Output of a DFT surrogate for real and hypothetical materials

melt-quenched amorphous Si0.47Zr0.45B0.08O1.96 was studied in ML-r²SCAN+rVV10 (remark: a learned potential made the glass), where its formation energy equals -3.2 eV atom⁻¹.
melt-quenched amorphous Si0.52Y0.28Ta0.2O1.96 was studied in an ML model of a learned potential, where its mass density equals 4.2 g cm⁻³.
Within ML-r2SCAN meta-GGA, neutral V_O in Ba2Cr15O32 in R-3 (O-rich conditions) is found to have an energy of formation of 2.1 eV.
The (100) surface of Hg2MgS3 in Cmc21 (from the bulk band edges) was studied in ML-HSE06 hybrid DFT, where its valence band maximum below the vacuum level equals 6.6 eV.
CaMgAg2Au4 in R-3m was studied in ML-r2SCAN meta-GGA, where its bulk modulus B equals 84 GPa.
Within ML-r²SCAN with HSE06 band edges, Cr on Zr's site in CaZrO3 in R-3 (remark: further charges may be stable) is found to have a (+/0) level relative to the valence band maximum of 2.0 eV.
Y2NiSiO6 in Pca2_1 was studied in ML-r²SCAN+U (remark: without LO-TO splitting), where its highest optical phonon frequency at Γ equals 913 cm-1.
Within ML-r²SCAN+rVV10, AlGeSe in R-3m is found to have an effective hole mass of 0.4 m_0.
the KTa0.25Sb0.75O3–LaAlO3 heterointerface (substrate: NaNbO3(001)) was studied in an ML model of a dielectric-dependent hybrid with spin–orbit coupling (remark: this method failed a lab check), where its barrier height for electrons going from the first layer to the second layer equals 2.5 eV.
Ca5Mg2Ga2 in Cmce was studied in ML-r2SCAN meta-GGA, where its bare plasma frequency ω_pl equals 2.9 eV.
Within ML-r²SCAN+U, Rb4CuSi2O7 in C2/m is found to have an estimated VBM–CBM gap of 2.3 eV.
the GaSb–In0.25Ga0.75Sb heterointerface (substrate: In0.875Al0.125As(001)) was studied in ML-HSE06 with spin–orbit coupling (remark: this method failed a lab check), where its barrier height for holes going from the first layer to the second layer equals -0.1 eV.
Within ML-r²SCAN+rVV10, BaSr4Hf2O11 in Cm is found to have an E_form of -3.0 eV atom⁻¹.
Zr2Pt3Fe in P-3m1 was studied in ML-r2SCAN meta-GGA, where its estimated VBM–CBM gap equals 0.0 eV.
Within ML-r2SCAN meta-GGA, melt-quenched amorphous Si0.55Y0.35Mg0.1OxNy (N/(N+O) = 0.15) (remark: a learned potential made the glass) is found to have a formation energy of -2.9 eV atom⁻¹.
C13H15NO3 in P-1 was studied in ML-r²SCAN+rVV10, where its m_e* equals 7 m_0.
Within ML-r²SCAN with HSE06 band edges, LaZn5 on diamond(001) (remark: this method failed a lab check) is found to have an electron barrier height of 4.4 eV.
Mg(0001) on YAlO3(100) (orthorhombic perovskite structure) was studied in ML-r²SCAN+rVV10 (remark: this method failed a lab check), where its interface separation energy equals 1.0 J/m².
Within ML-r²SCAN+U and HSE06, Mg2CoWO6 in P2_1/c is found to have an ε_∞ of 4.4.
melt-quenched amorphous Ge24S17Sb10Si19Te30 was studied in ML-r²SCAN+D3 (remark: a learned potential made the glass), where its estimated bandgap energy with band tails omitted equals 1.3 eV.
SrCaMg in I4mm was studied in ML-r2SCAN meta-GGA, where its bulk modulus B equals 19 GPa.
Within ML-r²SCAN+rVV10, amorphous Al74Hf17Si9 oxide (remark: a learned potential made the glass) is found to have a formation energy of -3.3 eV atom⁻¹.
Within ML-r²SCAN with HSE06 band edges, interstitial N in Mg3B2N4 in Ccce (remark: further charges may be stable) is found to have a (0/-) level relative to the valence band maximum of 1.9 eV.
the PbTiO3–SrHf0.75Sn0.25O3 heterointerface (substrate: K0.5Ag0.5NbO3(001)) was studied in an ML model of a dielectric-dependent hybrid with spin–orbit coupling (remark: this method failed a lab check), where its barrier height for electrons going from the first layer to the second layer equals 2.8 eV.